Learned estimates of DFT results for materials that may not exist

Formula	Symmetry	Method	Hole effective mass [m₀]
Rb6Tl4I5Br5	Immm	ML-r2SCAN+rVV10	1.4
Sr2RhO5	Pna2_1	ML-r²SCAN	14